{"formula": "P-3m1 Ag2BaS2 (10-11)/P-3m1 HfS2 (0001) interface", "xc": "ML-r2SCAN+rVV10 with HSE06 band edges", "valence band offset (film relative to the substrate) [eV]": 1.3}
{"formula": "P-4m2 HgCdTe2 (112) [zincblende (110)]/R-3c LaAlO3 (01-12) interface", "xc": "ML-r2SCAN+rVV10 with HSE06 band edges", "valence band offset (film relative to the substrate) [eV]": 2.0}